Properties predicted by machine learning for materials that may not exist (not first-principles results).

When LaY₃Ag₂ (P4/mmm, no. 123) is calculated with ML-DFT (r2SCAN), the E_f is -0.2 eV per atom.